## KClF6 in R-3, Cl self-interstitial (Cl_i)
ML-r²SCAN with HSE06 band edges results
remark: further charges may be stable
charge-state transition level (0/+) referenced to the VBM: 2.53 eV

## SrTe in Cm, missing Te atom (v_Te)
ML-r²SCAN+rVV10 with HSE06 band edges results
remark: further charges may be stable
charge-state transition level (0/+) referenced to the VBM: 2.08 eV

## c-BN, Mg incorporated on the B sublattice (Mg_B)
ML-PBE0 results
remark: further charges may be stable
charge-state transition level (0/+) referenced to the VBM: 0.19 eV

## CaGeO3 in Pnma, Te incorporated on the Ge sublattice (Te_Ge)
ML-HSE06 hybrid DFT results
remark: further charges may be stable
charge-state transition level (0/+) referenced to the VBM: 2.98 eV

## ordered CuIn0.5Al0.5Te2 in I-4, Mg incorporated on the Cu sublattice (Mg_Cu)
ML-r²SCAN+rVV10 with HSE06 band edges results
remark: further charges may be stable
charge-state transition level (0/+) referenced to the VBM: 1.50 eV

## antifluorite Li2O, interstitial H atom (H_i)
ML-HSE06 hybrid DFT results
remark: further charges may be stable
charge-state transition level (0/+) referenced to the VBM: 4.21 eV

## RbTlSiS3 in C2/m, Si self-interstitial (Si_i)
ML-r²SCAN+rVV10 with HSE06 band edges results
remark: further charges may be stable
charge-state transition level (0/+) referenced to the VBM: 1.64 eV

## Na3AlTe9As5 in P-1, V on Al's site
ML-r²SCAN+rVV10 with HSE06 band edges results
remark: further charges may be stable
charge-state transition level (0/+) referenced to the VBM: 0.22 eV

## Sr3Fe2TeO9 in P21, Sr self-interstitial (Sr_i)
ML-HSE06 hybrid DFT results
remark: further charges may be stable
charge-state transition level (0/+) referenced to the VBM: 3.22 eV

## Ca2Mg2GeSi in P4mm, Si vacancy
ML-r²SCAN with HSE06 band edges results
remark: further charges may be stable
charge-state transition level (0/+) referenced to the VBM: 0.44 eV

## NaMg2InS4 in I-42m, Al on Mg's site
ML-HSE06 hybrid DFT results
remark: further charges may be stable
charge-state transition level (0/+) referenced to the VBM: 3.50 eV

## MgGeSb2 in I-42d, Ge vacancy
ML-r²SCAN with HSE06 band edges results
remark: further charges may be stable
charge-state transition level (0/+) referenced to the VBM: 0.05 eV

## TaNb2N5 in C2/m, W incorporated on the Nb sublattice (W_Nb)
ML-HSE06 hybrid DFT results
remark: further charges may be stable
charge-state transition level (0/+) referenced to the VBM: 1.91 eV

## Ca2CdO3 in Cmc21, Cd self-interstitial (Cd_i)
ML-r²SCAN with HSE06 band edges results
remark: further charges may be stable
charge-state transition level (0/+) referenced to the VBM: 2.81 eV

## K4BeO3 in P-1, Zr incorporated on the Be sublattice (Zr_Be)
ML-DD-RSH-CAM results
remark: further charges may be stable
charge-state transition level (0/+) referenced to the VBM: 4.88 eV

## ordered Hg0.5Zn0.5Se in Pmn21, Tm incorporated on the Zn sublattice (Tm_Zn)
ML-HSE06 hybrid DFT results
remark: further charges may be stable; 4f levels left out
charge-state transition level (0/+) referenced to the VBM: 0.87 eV